Note: every value here is a machine-learned estimate of the named method's result; none was calculated or measured. Some random noise has been added.

With the ML-estimated HSE06 functional, the binding energy (neutral defects, positive means attraction) for a complex of Na at a substitutional site and Bi at a substitutional site (Na(Si)–Bi(Si)) in silicon (Si) works out to about 2.0 eV.
For the vacancy-dopant cluster ZnP2V in diamond cubic silicon (remark: all defects neutral), we find the ML-estimated HSE06 total binding energy to be 5.0 eV.
The value we adopt for the ML-estimated HSE06 E_bind for neutral defects (> 0 is attractive) of Ru on Ge's site next to S on Ge's site in diamond-cubic Ge (Fd-3m) is 1.2 eV.
Density functional theory with ML-estimated HSE06 puts the E_bind (energy cost of separating the pair) for neutral pair from neutral constituents for the Au–Se complex (Au_i–Se_Ge) in germanium at 1.5 eV.
With ML-estimated HSE06, the interstitial detachment energy (cost of moving the added interstitial far from the cluster, all species neutral) for a single H interstitial bound to a dopant-vacancy complex of composition B2V in Si is 3.3 eV.
The ML-estimated HSE06 result for the total neutral-cluster binding energy of the vacancy-centred CBe3V cluster in diamond-cubic Ge (Fd-3m) is about 1.3 eV.
ML-estimated HSE06 predicts the capture energy (drop in energy on adding one neutral interstitial to the neutral cluster) for the complex formed when an interstitial Pd atom joins a dopant-vacancy complex of composition Sb3V in Si to be 2.36 eV.
System: F on Si's site next to Sn on Ge's site in zinc-blende SiGe (F-43m, an ordered alloy); functional: ML-estimated HSE06; E_bind (positive if bound) for neutral defects: about 0.7 eV.
The ML-estimated HSE06 result for the complex binding energy (energy cost of separating the pair) for neutral defects of Au on Ge's site next to Ni on Ge's site in zinc-blende SiGe (F-43m, an ordered alloy) is 0.29 eV.
For the Nb_i–F_i pair in diamond cubic Si (#227), the ML-estimated HSE06 complex binding energy for neutral pair from neutral constituents (energy cost of separating the pair) is 0.87 eV.
The ML-estimated HSE06 data give the full dissociation energy (cost of separating the cluster into a vacancy and individual dopants, all neutral) for the Bi3ZnV cluster in Si as 7.4 eV.
ML-estimated HSE06 neutral-interstitial binding energy for Al at an interstitial site trapped by a vacancy whose nearest neighbours include three Se in diamond cubic silicon: 2.0 eV.
Evaluating the attachment energy (one extra neutral interstitial joining a neutral cluster, positive if bound) for the defect in diamond cubic silicon made by adding an interstitial Na atom to a single Al2V defect with ML-estimated HSE06 gives 1.9 eV.
